Estimates, from a fitted model

ML-estimated bandgap [eV]
GeS0.2Se1.8: 2.30
Cu3O2: 1.52
ZnH5C6N5O2: 3.63
ZnIn2Se3.1S0.9: 2.07
Ga3Sc2Tb3O12: 4.83
SnRbP: 1.00
KSb0.15Bi0.85S2: 1.22
Li0.5GePb1.75S3.6O0.4: 2.16
Y4AlSbS9: 2.14
SrHf0.38Ti0.62O3: 3.36
KVCu2S4: 1.46
CuLa2KS4: 2.17
Ba2Gd0.4Ho0.6InTe5: 1.33
Zn3B50C8: 2.23
MgBe2As1.9P0.1: 1.33
strontium zirconium selenide: 1.23